Estimates, from a fitted model

# ML-estimated electrical resistivity ρ [μΩ cm]
Au1 Sn1 Zr1 | 82
Cu6Ge5 | 20.5
LaSnPd3 [P4mm] | 64
Zr2Nb4Co4Si7C2 | 84
Dy₀.₀₄Sm₀.₉₆ | 118
Hf4 O1 Pd2 | 282